LiLaPdSn (space group F-43m); ML-r2SCAN+SOC; r2SCAN+SOC band gap 0.4 eV